Estimates for ideal, clean interfaces

formula	theory	remark	work of separation W_sep [J/m2]
P6/mmm NbB2(11-20) on R-3 ZnSnF6(01-12)	ML-r2SCAN+rVV10	this method failed a lab check: work of separation	0.74
rock-salt LaBi(100)/tetragonal Mo5Si3(110)	ML-r2SCAN+rVV10	-	1.84
orthorhombic CaSO4(100)/tetragonal LuVO4(100)	ML-r2SCAN+rVV10	-	1.25
cubic RbI(110)/orthorhombic BaI2(101)	ML-r2SCAN+rVV10	-	0.32
tetragonal CoSn2(101)/orthorhombic Ca2SiO4(100)	ML-r2SCAN+rVV10	this method failed a lab check: work of separation	0.61
cubic LaB6(111)/hexagonal NiSb(10-10)	ML-r2SCAN+rVV10	-	0.88
I-42d AgGaS2(101) on Pmc21 InGaN2(100) [wurtzite (11-20)]	ML-r2SCAN+rVV10	-	1.17
cubic ZrRh3(110)/cubic V3Sn(110)	ML-r2SCAN+rVV10	-	6.25
rock-salt NdTe(100)/tetragonal Cu2CdSiTe4(001)	ML-r2SCAN+rVV10	this method failed a lab check: work of separation	0.89
cubic MgSe(100)/orthorhombic InSbS3(001)	ML-r2SCAN+rVV10	-	0.35
hexagonal ScAl3C3(0001)/trigonal BaZnO2(10-10)	ML-r2SCAN+rVV10	-	3.01
hexagonal C(0001)/tetragonal MgF2(110)	ML-r2SCAN+rVV10	this method failed a lab check: work of separation	0.26
α-SrTa2O6(100)/cubic SrO(100)	ML-r2SCAN+rVV10	-	0.85
orthorhombic Ag2O3(010)/tetragonal SnO(001)	ML-r2SCAN+rVV10	-	3.76
P42/mnm Ti2N(110) on P-3m1 La2O3(01-11)	ML-r2SCAN+rVV10	this method failed a lab check: work of separation	2.01
delafossite PtCoO2(01-12)/chalcopyrite MgGeAs2(100)	ML-r2SCAN+rVV10	this method failed a lab check: work of separation	1.54